# A fitted model's guesses for materials that may not exist (not first-principles results)

When MnO(100) [Fm-3m] grown on Ca₄Bi₂O(001) [I4/mmm] is calculated with ML-r²SCAN+rVV10 (remark: this method failed a lab check), the work of interfacial separation is 0.8 J m⁻². We ran ML-r²SCAN+rVV10 on Al₂O₃(01-12) [R-3c] grown on ZnRh₂O₄(111) [Fd-3m] (remark: this method failed a lab check) and found that its work of interfacial separation is 1.7 J m⁻². When Fddd Ag2SeO4(001) on P21/m HfSe3(10-1), fit 2 is calculated with ML-r²SCAN+rVV10 (remark: this method failed a lab check), the work of interfacial separation is 0.6 J m⁻². When InSe(0001) [R3m] grown on B₆P(10-11) [R-3m] is calculated with ML-r²SCAN+rVV10 (remark: this method failed a lab check), the work of interfacial separation is 0.9 J m⁻².